monolayer GeS on Co(0001); ML-r2SCAN+rVV10 with HSE06 band edges (remark: this method failed a lab check); barrier height Φ_Bn 1.02 eV
erbium copper tin sulfide (Er₃CuSnS₇) [P6₃, hexagonal], point defect N_{S}; ML-DD-RSH-CAM (remark: further charges may be stable; 4f levels left out); (0/-) defect level above the top of the valence band 1.40 eV
lanthanum niobium oxide (La₃NbO₇) [Cmcm, orthorhombic], neutral point defect V_{La}, La-rich; ML-DFT (r2SCAN); formation energy 12.24 eV
LiBa₃(CP₂)(P₃)F₄ [Cmme, orthorhombic]; ML-r2SCAN+rVV10; shear modulus μ 22.9 GPa